Learned estimates of DFT results

Formula	Space group	Theory	C13 [GPa]
Pd4Ir6Cu4Hf6Sr5	P1, no. 1	ML-DFT (r2SCAN)	78
Cd5GeTe2SeS4	C2	ML-r2SCAN+rVV10	32
VYCaO6	P-31c, no. 163	ML-DFT (r2SCAN)	59
KC3ON4H	Fdd2, no. 43	ML-DFT (r2SCAN)	15
ScNi2YO7	Imma, no. 74	ML-r2SCAN+U	128
Co2Lu4C3	P2/m, no. 10	ML-DFT (r2SCAN)	64
Bi2Co2Sc	I4/mmm, no. 139	ML-DFT (r2SCAN)	36
AgPtO5As	C2/c, no. 15	ML-DFT (r2SCAN)	88
Al5Ru6Hf	P-6, no. 174	ML-DFT (r2SCAN)	150
Ni7La2Ca3	R3m, no. 160	ML-DFT (r2SCAN)	43
SmCo4Ge6	Cc	ML-DFT (r2SCAN)	82
Mn8Hf8Te3Se21	C2, no. 5	ML-r2SCAN+rVV10	29